Estimates, from a fitted model

For each compound: ML-estimated bandgap [eV]; ML-estimated compression modulus [GPa]
CdGa2Se0.46S3.54 = 3.22, 49
Li2Al2Si3O10 = 8.38, 150
ordered CsTe0.5Se1.5 = 1.78, 12
barium nitride = 0.82, 37
RhBr3 = 1.50, 24
P6_3cm Ba3TmAl3S9 = 3.65, 42
Pnma KTaMnO4 = 3.07, 100
Rb2I6W = 0.99, 13
Eu0.9Sr0.1S = 1.77, 59
Sr3As6Se6N8 = 2.11, 45
Si0.11Ge0.89 = 0.82, 77
Cs2NaScI5.88F0.12 = 3.04, 14
Nd3WCl0.6I2.4O6 = 2.79, 74
Pt0.96Pd0.04Hg3Se2Cl4 = 2.13, 24
CaSb4Zn5 = 0.14, 50
As0.31P0.69 = 0.18, 29